Provenance: each value below was estimated by a machine-learned model emulating the named method, and none was calculated or measured. Some random noise has been added.

The surrogate DFT-HSE06 functional places the pair binding energy (neutral defects, > 0 is attractive) for the boron interstitial adjacent to an aluminum-on-silicon substitution (B_{i}–Al_{Si}) in zinc-blende Si0.5Ge0.5 (ordered alloy phase) at 1.6 eV.
For the O interstitial at the plane of contact between In (body-centred tetragonal) and Si(110) (remark: an idealized interface), the bulk-to-interface transfer energy (dopant energy at the best interface site minus that in the semiconductor) expected from surrogate DFT-r2SCAN is -0.7 eV.
Modelling the Ba–Mn complex (Ba_Ti–Mn_i) in rutile (TiO2) with surrogate DFT-HSE06, one finds that the binding energy (positive if they attract) (between neutral defects) is about 4.2 eV.
For copper on the yttrium site adjacent to zinc on the yttrium site (Cu_Y–Zn_Y) in cubic yttria, the surrogate DFT-HSE06 binding energy of the complex (positive if bound) for neutral defects is 0.6 eV.
The surrogate DFT-HSE06 E_b for neutral pair from neutral constituents (energy released on pairing) for the Ba_Ge–Ta_Ge complex in Ge is 2.3 eV.
We consider an overlayer of Tl(0001) on LiTaO3(10-10) with 11.4 atoms/nm² of O at the buried interface (remark: not checked against measurements), for which the surrogate DFT-r2SCAN relaxed adhesion energy (work per area to split the interface, minimized over which surface keeps the impurity) is about 0.1 J m-2.
Our surrogate DFT-HSE06 estimate of the binding energy (positive if they attract) (between neutral defects) for a Cr–H defect pair (Crᵢ–H_O) in IGZO (P2/m, ordered alloy structure) is 1.2 eV.
With exchange and correlation described by surrogate DFT-HSE06, the pair binding energy for neutral defects (positive = bound) for an Au–F defect pair (Au_i–F_Si) in elemental silicon is 3.6 eV.
Estimated relaxed adhesion energy (work per area to split the interface, minimized over which surface keeps the impurity) for a layer of Sn(100) on a substrate of Ta2O5(100) with 6.6 atoms/nm² of Si sandwiched between them (remark: this method failed a lab check: a work of adhesion's change between two substrates) (surrogate r2SCAN+rVV10): about 0.8 J m-2.
Using surrogate DFT-HSE06, we find that the binding energy (positive if they attract) (between neutral defects) for F on As's site next to interstitial Al in cubic BAs (F-43m) is 4.06 eV.
Applied to the complex formed by a Cl-for-S substitution and a Cl-for-S substitution in zinc blende ZnS, surrogate DFT-HSE06 gives the association energy (> 0 is attractive) for neutral pair from neutral constituents as 0.3 eV.
Entry for the Be-on-Si substitution at the interface of Si(111) with an overlayer of K (remark: an idealized interface): surrogate DFT-r2SCAN segregation energy (dopant energy at the best interface site minus that inside the semiconductor) = -1.4 eV.
Surrogate DFT-HSE06 pairing energy (neutral pair from neutral constituents, positive = bound) for a substitutional Hf dopant adjacent to the C interstitial (Hf(Ge)–C(i)) in diamond-cubic germanium: 2.0 eV.
Method: surrogate DFT-r2SCAN; property: dopant segregation energy (positive if the dopant prefers the semiconductor interior to every interface site); structure: Al on a host lattice site at the plane of contact between Zr5Te4 and Si(001) (remark: an idealized interface); value: about -1.4 eV.
Within the surrogate r2SCAN+rVV10 approximation, the work of separation (relaxed, with the impurity staying on whichever surface gives the lower energy) for the Ni(001)/rutile-type TiO2(110) interface after the addition of 2/3 ML of H (remark: this method failed a lab check: a work of adhesion's change between two substrates) takes the value 1.1 J m-2.
In the case of a manganese–nitrogen defect pair (Mnᵢ–Nᵢ) in 2H-WS₂ (P6₃/mmc), the pairing energy (energy cost of separating the pair) for neutral pair from neutral constituents from surrogate DFT-HSE06 is 2.0 eV.
Surrogate DFT-HSE06 | an interstitial hydrogen atom neighboring substitutional palladium on the silicon site (H_i–Pd_Si) in zinc-blende Si0.5Ge0.5 (an ordered alloy) | binding energy of the complex (positive means attraction) for neutral defects | about 2.09 eV
